This document contains no calculations or measurements, only machine-learned estimates of what each named method would give. Some random noise has been added.

Density functional theory with ML-HSE06 puts the binding energy (energy released on pairing) for neutral defects for the Ni-Re pair (Ni_i–Re_Ga) in CuAu-I ordered In0.5Ga0.5As (P-4m2, chemically ordered alloy) at about 0.9 eV.
Note that the ML-HSE06 association energy (neutral defects, positive if bound) for an Agᵢ-Bi(Ga) pair in GaN (gallium nitride) is 0.9 eV.
With ML-HSE06, the binding energy (positive if they attract) (between neutral defects) for the (V$_\text{O}$–Be$_\text{Hf}$) defect complex in monoclinic HfO$_{2}$ is about 5.8 eV.
The ML-HSE06 prediction for the binding energy (positive if they attract) (between neutral defects) of a defect pair of a lithium-for-silicon substitution and a palladium-for-silicon substitution in sinoite (disilicon dinitride oxide) is about 2.15 eV.
As for Ag on N's site next to Bi on Si's site in Si2N2O (Cmc21), the E$_b$ (neutral defects, positive if bound) with ML-HSE06 comes out at 6.7 eV.
Next is H on Te's site next to interstitial Ta in ZnTe (F-43m), where ML-HSE06 puts the binding energy of the complex (neutral defects, positive if bound) at 2.0 eV.
Based on ML-HSE06, the Eb (energy released on pairing) for neutral defects for interstitial C next to interstitial Hf in hexagonal La2O3 (P-3m1) is estimated at 3.81 eV.
At the ML-HSE06 level, the association energy (energy released on pairing) for neutral defects for Mo on Cd's site next to S on Te's site in zinc-blende CdTe (F-43m) is about 0.3 eV.
The ML-HSE06 data give the pair binding energy for neutral pair from neutral constituents (energy cost of separating the pair) for a pair made of interstitial S and interstitial Ti in zinc-blende GaSb as 1.0 eV.
For the Cl–Y complex (Cl_O–Y_Ge) in tetragonal GeO2, the ML-HSE06 binding energy for neutral defects (energy cost of separating the pair) is 3.3 eV.
